Estimates, from a fitted model

Columns: ML-estimated forbidden gap [electron volts]; ML-estimated formation enthalpy per atom [eV/at.]; ML-estimated atomic volume [Å³]
Bi0.46Sb1.54Se2.2O0.8 = 0.87 -0.56 24.0
calcium strontium tin oxide Ca0.99Sr0.01SnO3 = 4.53 -2.62 12.37
RbNdGePdSe6 = 1.39 -0.99 27.3
SmCrO2.9Se0.1 = 2.81 -3.12 11.59
ruthenium germanide RuGe2 = 0.36 -0.27 15.29
barium titanium aluminum oxide Ba3Ti6Al2O18 = 3.33 -3.38 12.35
Nd8Sb2S15 (#110) = 2.13 -1.94 23.5
potassium cesium lead oxide KCs3PbO4 = 2.29 -1.46 24.6
Cs0.1Rb0.9SnI3 = 1.56 -0.99 43.2
BiOBr0.83I0.17 = 2.13 -1.15 21.5
MoSiO4 = 1.91 -2.51 10.38
Zn0.96Ga0.04P0.05Se0.95 = 2.47 -0.82 22.6
magnesium copper strontium oxide MgCu1.2Sr0.8O3 = 1.49 -2.15 12.07
TiAs0.6Sb1.4O7 = 3.25 -2.02 13.10
Ga0.87Hg0.13Sb0.9Te0.1 = 0.58 -0.21 28.9
indium gallium arsenide In0.25Ga0.75As = 1.09 -0.37 23.8